orthorhombic La2GaN3(010) surface (space group Cmc2_1, orthorhombic) / ML-DFT (r2SCAN) / E_vac − E_VBM 2.68 eV
TiNi on CdZnTe2(001) / ML-DFT (r2SCAN) / interfacial energy γ 0.52 J/m²